A fitted model's guesses for known or invented materials (not calculations):

ML-r2SCAN predicts that hexagonal intermetallic BaAg4In6 (P-6m2, No. 187) has a Θ_D of 177 K.
ML-r2SCAN predicts that Y2NiRh (P21/m) has a Θ_D of 254 K.
ML-r2SCAN predicts that CaPrFe (I-43d) has a Θ_D of 193 K.
ML-r2SCAN predicts that Hf2WCu (P4/mmm) has a Θ_D of 258 K.
ML-r2SCAN gives monoclinic Sr3Al2P4 (strontium aluminum phosphide) (C2/m, No. 12) a Θ_D of 350 K.
ML-r2SCAN predicts that Y3Mg2Sn3 (P63/mcm) has a Θ_D of 318 K.
ML-r2SCAN predicts that orthorhombic Zr3Mn2Ge3C (Cmmm, No. 65) has a Θ_D of 453 K.
ML-r2SCAN predicts that triclinic Mg24Ti3Fe8Mo9W4 (P1, No. 1) has a Θ_D of 375 K.
ML-r2SCAN predicts that monoclinic Cs4Er2VAsO10 (P21/c, No. 14) has a Θ_D of 292 K.
ML-r²SCAN+U predicts that Tm3Mn8VSb18S6 (R3m) has a Θ_D of 229 K.
ML-r2SCAN predicts that orthorhombic SrCaCu8As6 (strontium calcium copper arsenide) (Immm, No. 71) has a Θ_D of 304 K.
ML-r²SCAN+rVV10 predicts that triclinic C7H8O2Te (P-1, No. 2) has a Θ_D of 258 K.
ML-r²SCAN+U gives orthorhombic VAsO4 (Cmcm, No. 63) a Θ_D of 527 K.
ML-r2SCAN predicts that MoNiRuSr (Pmmm) has a Θ_D of 296 K.
ML-r2SCAN gives orthorhombic BaRh5Si2 (barium rhodium silicide) (Immm, No. 71) a Θ_D of 334 K.
ML-r²SCAN+rVV10 predicts that Cu2HgIn2Se5 (Cm) has a Θ_D of 205 K.